Machine-learning estimates, not calculations

α-Al2O3 in R-3c, Mg replacing an Al atom next to Nb in place of one Al atom
functional: ML-HSE06
equilibrium binding energy at the valence band's top: 0.04 eV

zinc-blende ZnTe, Mn on Zn's site next to interstitial N
functional: ML-predicted HSE06
remark: shallow levels aren't counted
transition level above valence band (-1/-2): 1.88 eV

silicon, N at an interstitial site next to one Co atom in an interstitial position
functional: ML-HSE06
binding energy of the 0 complex: 1.56 eV

cubic Sc2O3 in Ia-3, complex of Cl replacing an O atom and interstitial F
functional: estimated HSE06
remark: shallow levels aren't counted
transition level for +2/0 relative to the VBM: 1.18 eV

4H-SiC, C on Si's site next to Pd on C's site
functional: ML-estimated HSE06
remark: shallow levels aren't counted
energy of the +2/+1 transition above the valence band top: 0.53 eV

rhombohedral LaAlO3, Ca occupying one La site with the Nb-on-La substitution as its nearest neighbour
functional: ML-predicted HSE06
remark: shallow levels aren't counted
CBM-referenced depth of ε(+1/0): 2.09 eV

alpha-quartz GeO2 in P3121, extra, interstitial N atom beside P on the Ge site
functional: estimated HSE06
neutral binding energy: 3.47 eV

YOF in R-3m, Hf_Y + V_Y complex [-2], rhombohedral
functional: ML-predicted r2SCAN
long-range migration barrier: 3.19 eV

monoclinic HfO2, complex of K in place of one Hf atom and a vacancy on the O site
functional: ML-HSE06
remark: shallow levels aren't counted
transition level above valence band (+1/-1): 1.31 eV

α-quartz SiO2 in P3221, C on Si's site next to O on Si's site
functional: surrogate HSE06
remark: shallow levels aren't counted
transition level above valence band (-1/-2): 5.41 eV

beta-Ga2O3 in C2/m, one Be atom in place of a host Ga atom directly beside Te substituting for O
functional: ML-predicted HSE06
remark: shallow levels aren't counted
depth of the +3/+1 level below the CBM: 2.77 eV

Y3Al5O12 in Ia-3d, Sn atom at an interstitial site carrying total charge +2, garnet
functional: ML-estimated r2SCAN
migration enthalpy: 1.12 eV

2H-WSe2 in P63/mmc, extra Li atom between lattice sites adjacent to F occupying one Se site
functional: ML-predicted HSE06
binding energy associated with F_Se(0) + Li_i(+1) → F_Se–Li_i(+1): 0.07 eV

rock-salt MgO, F on O's site next to interstitial Cu
functional: surrogate HSE06
binding energy (positive if they attract) (F_O(+1) + Cu_i(+2) → F_O–Cu_i(+3)): -0.86 eV

diamond-cubic Ge in #227, vanadium at an interstitial site paired with O at an interstitial site
functional: estimated HSE06
remark: shallow levels aren't counted
(+2/+1) double donor level above the valence band: 0.11 eV

HfZrO4 in Pc, 1NN complex of one Re atom in place of a host Hf atom with Re substituting for Hf, an ordered alloy
functional: ML-HSE06
remark: shallow levels aren't counted
energy of the +3/+2 transition above the valence band top: 2.54 eV